monoclinic Ag(H2SeO3)(HSeO3) (space group Pc, monoclinic)
functional: ML-r²SCAN
static dielectric constant: 8.4

In0.3125Al0.25Ga0.4375P/In0.4375Ga0.5625P on GaAs(001)
functional: ML-HSE06+SOC
remark: this method failed a lab check
hole barrier from the first layer into the second: -0.09 eV

AlAs0.1875Sb0.8125/In0.1875Al0.1875Ga0.625As0.75Sb0.25 heterojunction, pseudomorphic on In0.3125Al0.6875As(110)
functional: ML-HSE06+SOC
remark: this method failed a lab check
electron barrier from the first layer into the second: -0.07 eV

MgBe7Cd4Se9S3 (space group F-43m)
functional: ML-r2SCANh
static dielectric constant: 8.3